Estimates, from a fitted model

ML-estimated elastic constant C33 [GPa]
V3S2NO12 69
Sr0.29In1.71HO4 177
Ti5SiB2 258
CrB1.8O0.2 415
SrBrCl 56
SrH2O2 35.5
C2Nb 662
LiTaSe3 93
CsFe3AgCl8 37.4
Rb3Hf2PbF13 59
Mg0.035Ti0.0004Zr0.0347Al0.93N 336
Mg0.99Mn0.01O2H2 48.8
CeSb2O2 109
Cs3TaI8 20.2
hexagonal La0.1Ho0.9 (P6_3/mmc, #194) 75
tribarium dinitride (Ba3N2) 73
Eu2S3 127
NiC0.8Er0.2O3 208
NaZnBr3 25.5
rhombohedral P0.99As0.01 (R-3m, #166) 55
Lu3Fe29Si4Ga10 262
Ta2Bi2PdO9 204
Mg0.029Hf0.0273V0.0017Al0.942N 344
LaRhGa 136
In0.5Sc0.5N 354
tetragonal HoNi2B2N (I4/mmm, #139) 316
SrCd2Pt2 134
Zr0.05Ti0.95O2 343
arsane (AsH3) 14.8